Estimated by a model fitted to DFT

1. 4H-SiC [P63mc], one Fe atom in place of a host Si atom immediately neighbouring the Si monovacancy: estimated HSE06 neutral binding energy 0.53 eV
2. wurtzite GaN [P63mc], complex of substitutional fluorine on the nitrogen sublattice and gallium in place of one nitrogen atom: surrogate HSE06 binding energy (positive if they attract) (F_N(+2) + Ga_N(-1) → F_N–Ga_N(+1)) 1.27 eV
3. GaAs [F-43m], carbon migration by the vacancy mechanism, zinc-blende, on As's site, paired with a vacancy of As, charge -2: estimated HSE06 diffusion barrier 2.6 eV
4. germanium, first-neighbour pair formed by Sn substituting for Ge and an interstitial Mn atom: estimated HSE06 binding energy (positive if they attract) (Sn_Ge(0) + Mn_i(+2) → Sn_Ge–Mn_i(+2)) 0.07 eV